## GeSiAsSe glass (atomic ratio Ge:Si:As:Se = 10:5:21:64)
ML-DFT-HSE06 results
remark: a learned potential made the glass
predicted gap without tail states: 2.4 eV

## Y15.5Si11.3Al10.9O62.3 glass
ML-DFT-r2SCAN results
remark: a learned potential made the glass
predicted gap with tail states: 4.5 eV